Surrogate-model predictions

monoclinic ZrO2 in P21/c, La on Zr's site next to S on O's site | estimated HSE06 hybrid DFT | binding energy of the complex (neutral defects, positive if bound) 1.4 eV
3C-silicon carbide in F-43m, (F_Si + S_C) complex | estimated HSE06 hybrid DFT | binding energy of the complex (F_Si¹⁻ + S_C²⁺ + e⁻ → (F_Si-S_C)⁰, positive if bound) 3.37 eV
gallium nitride (GaN), (B_Ga + Ni_i) complex | ML-estimated HSE06 hybrid DFT | binding energy of the complex (B_Ga⁰ + Ni_i²⁺ → (B_Ga-Ni_i)²⁺, positive if bound) 1.03 eV
silicon (Si), (C_Si + P_Si) complex | surrogate HSE06 hybrid DFT | binding energy of the complex (neutral defects, positive if bound) -0.09 eV
gallium phosphide (GaP), (V_P + Li_i) complex | estimated HSE06 hybrid DFT | binding energy of the complex (V_P¹⁻ + Li_i¹⁺ → (V_P-Li_i)⁰, positive if bound) 0.88 eV
β-gallium(III) oxide in C2/m, (C_O + Se_O) complex | ML-predicted HSE06 hybrid DFT | binding energy of the complex (C_O⁴⁺ + Se_O²⁺ → (C_O-Se_O)⁶⁺, positive if bound) -1.08 eV
zircon (ZrSiO4), (Nb_Si + Sn_Zr) complex | ML-predicted HSE06 hybrid DFT | binding energy of the complex (Nb_Si⁰ + Sn_Zr⁰ → (Nb_Si-Sn_Zr)⁰, positive if bound) 0.3 eV
alpha-aluminum oxide, (As_Al + Ni_Al) complex | estimated HSE06 hybrid DFT | binding energy of the complex (neutral defects, positive if bound) 2.47 eV
cubic yttria in Ia-3, defect pair of a Si substitutional on Y and a vanadium interstitial | surrogate HSE06 hybrid DFT | binding energy of the complex (Si_Y¹⁺ + vanadium_i²⁺ → (Si_Y-vanadium_i)³⁺, positive if bound) 0.6 eV
cubic boron arsenide in F-43m, (In_B + V_As) complex | estimated HSE06 hybrid DFT | binding energy of the complex (In_B⁰ + V_As⁰ → (In_B-V_As)⁰, positive if bound) 2.29 eV
monoclinic IGZO (InGaZnO4) in P2/m, (Be_Ga + Sn_Ga) complex, ordered alloy | ML-estimated HSE06 hybrid DFT | binding energy of the complex (EF at midgap, positive if bound) 0.52 eV
monoclinic HZO (HfZrO4) in Pc, (C_Zr + Se_O) complex, ordered alloy | ML-predicted HSE06 hybrid DFT | binding energy of the complex (Fermi level at the host's own trapped hole's level, positive if bound) 2.82 eV
rutile GeO2 in P42/mnm, Ta on Ge's site next to a vacancy of Ge | ML-estimated HSE06 hybrid DFT | binding energy of the complex (Ta_Ge¹⁺ + V_Ge⁴⁻ → (Ta_Ge-V_Ge)³⁻, positive if bound) 2.48 eV
zinc-blende CdTe in F-43m, P on Te's site next to Sn on Cd's site | ML-estimated HSE06 hybrid DFT | binding energy of the complex (P_Te¹⁻ + Sn_Cd⁰ → (P_Te-Sn_Cd)¹⁻, positive if bound) 0.42 eV
monoclinic hafnia, (F_O + Li_Hf) complex | estimated HSE06 hybrid DFT | binding energy of the complex (F_O¹⁺ + Li_Hf⁰ → (F_O-Li_Hf)¹⁺, positive if bound) 0.63 eV
2H-molybdenum disulphide, (Al_Mo + Cl_i) complex | surrogate HSE06 hybrid DFT | binding energy of the complex (EF at the CBM, positive if bound) 1.01 eV